Estimated by a model fitted to DFT

Q: What does ML-estimated r²SCAN+rVV10 give for Cmcm SrSn(111) on P63/mmc Dy(10-10)?
A: The ideal work of separation (W_sep) is 1.37 J m⁻².